ML estimates for materials that may not exist.

When ZrGa6Ge5Bi2P4Pt2 (P2_1/m) is calculated with ML-DFT (r2SCAN), the shear elastic modulus is 47 GPa.
We ran ML-DFT (r2SCAN) on FeSr4CeCd4As7 (R3m) and found that its shear elastic modulus is 31 GPa.
When Cs3Ga13As10 (R-3) is calculated with ML-DFT (r2SCAN), the shear elastic modulus is 37 GPa.
We ran ML-DFT (r2SCAN) on SrNdGaGeO6 (P-1) and found that its shear elastic modulus is 96 GPa.
When Ba2Co2Sn3Sb (P2_1/c) is calculated with ML-DFT (r2SCAN), the shear elastic modulus is 27 GPa.
We ran ML-DFT (r2SCAN) on Al3O5 (Pm) and found that its shear elastic modulus is 73 GPa.
We ran ML-DFT (PBEsol) on KCl (Pm-3m) and found that its shear elastic modulus is 13 GPa.
When Gd4K4O13 (F-43m) is calculated with ML-DFT (r2SCAN), the shear elastic modulus is 39 GPa.